VB on AlGaN2(000-1)
functional: ML-r2SCAN with HSE06 band edges
remark: this method failed a lab check
ΦBn: 1.18 eV

HfRh3 in contact with CdTe(001)
functional: ML-r2SCAN with HSE06 band edges
remark: this method failed a lab check
ΦBn: 0.50 eV

IrGe in contact with H-terminated diamond(001)
functional: ML-r2SCAN with HSE06 band edges
remark: this method failed a lab check
ΦBn: 4.91 eV

SrGe in contact with H-terminated diamond(001)
functional: ML-r2SCAN with HSE06 band edges
remark: this method failed a lab check
ΦBn: 2.99 eV

PtSn2 in contact with ZnO(10-10)
functional: ML-r2SCAN with HSE06 band edges
remark: this method failed a lab check
ΦBn: 0.01 eV

WRh3 in contact with InAs(001)
functional: ML-r2SCAN with HSE06 band edges
remark: this method failed a lab check
ΦBn: -0.26 eV

Sc2Pt on diamond(110)
functional: ML-r2SCAN with HSE06 band edges
remark: this method failed a lab check
ΦBn: 4.33 eV

PdGe on c-BN(001)
functional: ML-r2SCAN with HSE06 band edges
remark: this method failed a lab check
ΦBn: 3.26 eV

YSe in contact with GaN(0001)
functional: ML-r2SCAN with HSE06 band edges
remark: this method failed a lab check
ΦBn: 0.74 eV

Mo5Si3 in contact with InGaAs2(001)
functional: ML-r2SCAN with HSE06 band edges
remark: this method failed a lab check
ΦBn: -0.03 eV

Ta3B4 in contact with GaAs(110)
functional: ML-r2SCAN with HSE06 band edges
remark: this method failed a lab check
ΦBn: 0.48 eV

ErPt3 in contact with 4H-SiC(0001)
functional: ML-r2SCAN with HSE06 band edges
remark: this method failed a lab check; 4f levels left out
ΦBn: 1.57 eV

PdCoO2 on SiGe(001)
functional: ML-r2SCAN with HSE06 band edges
remark: this method failed a lab check
ΦBn: 0.53 eV

Sc5Si3 on CdZnTe2(110)
functional: ML-r2SCAN with HSE06 band edges
remark: this method failed a lab check
ΦBn: 0.30 eV

RhBi2 on ZnO(000-1)
functional: ML-r2SCAN with HSE06 band edges
remark: this method failed a lab check
ΦBn: 0.83 eV

AuCu in contact with Ge(111)
functional: ML-r2SCAN with HSE06 band edges
remark: this method failed a lab check
ΦBn: 0.67 eV